Machine-learning estimates, not calculations

[surrogate r2SCAN+rVV10] CoSi(110)/BaF2(110) interface (remark: this method failed a lab check: work of separation): work of separation = 0.81 J/m²
[surrogate r2SCAN+rVV10] ZrB2(10-11)/Zr3GeO8(101) interface (remark: this method failed a lab check: work of separation): work of separation = 1.86 J/m²
[surrogate r2SCAN+rVV10] P21/c MoO2(100) on Fm-3m CoSi2(111): work of separation = 1.7 J/m²
[surrogate r2SCAN+rVV10] V3Sn(111)/tetragonal ZrO2(101) interface (remark: this method failed a lab check: work of separation): work of separation = 2.24 J/m²
[surrogate r2SCAN+rVV10] rhombohedral LaAlO3(10-14)/BiFeO3(11-20) interface: work of separation = 3.2 J/m²
[surrogate r2SCAN+rVV10] TaN(10-10) (P-6m2)/SrHfO3(010) interface (remark: this method failed a lab check: work of separation): work of separation = 1.95 J/m²
[surrogate r2SCAN+rVV10] Ir(100)/bcc W(100) interface: work of separation = 6.64 J/m²
[surrogate r2SCAN+rVV10] LuRh2(110)/HfMo2(110) interface: work of separation = 5.71 J/m²
[surrogate r2SCAN+rVV10] Pb(100)/Ti5Se4(110) interface: work of separation = 0.71 J/m²
[surrogate r2SCAN+rVV10] P63/mmc Mg(10-11) on R-3c Ti2O3(11-20): work of separation = 1.46 J/m²
[surrogate r2SCAN+rVV10] YbPd(110)/Nb2C(100) interface: work of separation = 2.73 J/m²
[surrogate r2SCAN+rVV10] PrPt2(110)/V3S(110) interface: work of separation = 2.99 J/m²